Surrogate-model predictions

surrogate r2SCAN predicts that Bi_C with a neighbouring V_C with charge 0 in 4H-SiC has an activation energy for migration of 5.14 eV.

ML-HSE06 gives Sb in interstitial configuration in the +3 charge state in GeO2 (P42/mnm) (rutile) a migration barrier of 1.7 eV.